Machine-learning estimates, not calculations

Formula  Theory  Remark  Work of separation [J/m²]
cubic MgAu(111)/tetragonal CuAlSe$_2$(110)  ML-r2SCAN+rVV10  this method failed a lab check: work of separation  0.98
1T'-MoTe$_2$(001)/orthorhombic Nb$_2$B$_3$(111)  ML-r2SCAN+rVV10  -  1.05
cubic ZrRu(111)/orthorhombic SiS$_2$(010)  ML-r2SCAN+rVV10  this method failed a lab check: work of separation  2.47
C15 ZrW$_2$(110)/cubic TiW(100) [bcc (100)]  ML-r2SCAN+rVV10  -  5.04
tetragonal Ti$_5$Se$_4$(110)/hexagonal AuSn(10-10)  ML-r2SCAN+rVV10  -  0.92
cubic RbI(100)/orthorhombic GeAsSe(001)  ML-r2SCAN+rVV10  -  0.23
P6/mmm SrAg5(0001) on Pm-3m ZrIr3(111)  ML-r2SCAN+rVV10  -  2.98
hexagonal V$_2$AlC(0001)/cubic AuZn(111)  ML-r2SCAN+rVV10  -  3.84
tetragonal HfH$_2$(112)/orthorhombic RuB$_2$(001)  ML-r2SCAN+rVV10  -  3.29
cubic LaNi$_2$(100)/tetragonal TiGa$_3$(112)  ML-r2SCAN+rVV10  -  2.99
Pt$_3$Sn(111)/Ta$_2$C(01−12) (anti-CdI2 structure)  ML-r2SCAN+rVV10  this method has passed no lab check, and failed one on pairs that react  3.95
fcc Ag(110)/cubic CsH(110)  ML-r2SCAN+rVV10  this method failed a lab check: work of separation  0.86
P63/mmc Ti2AlN(10-10) on P63/mcm Ti5Si3(10-11)  ML-r2SCAN+rVV10  -  2.52
Pm-3m TmTl(110) on F-43m YNiSb(110)  ML-r2SCAN+rVV10  this method failed a lab check: work of separation  2.03
trigonal Zr$_5$Te$_6$(10-10)/D03 Fe$_3$Si(111)  ML-r2SCAN+rVV10  -  2.48
cubic PdCu$_3$(100)/orthorhombic HfSi(110)  ML-r2SCAN+rVV10  -  3.36